Surrogate-model predictions

Crystal  Theory  Remark  Work of separation (WoS) [J m⁻²]
Si₃Ge(112) (P-4m2) [diamond structure (110)]/NaMgF₃(001) (Pnma) junction  ML-predicted r²SCAN+rVV10  -  0.9
YSi(010) (Cmcm)/PdAs₂(111) (Pa-3) junction  ML-predicted r²SCAN+rVV10  -  2.69
TiSi₂(001) (Cmcm)/Ag₂SiO₃(001) (P2₁2₁2₁) junction  ML-predicted r²SCAN+rVV10  this method failed a lab check: work of separation  2.32
PbTe(111) (Fm-3m)/BaTe₃(101) (P-42₁m) junction  ML-predicted r²SCAN+rVV10  -  0.44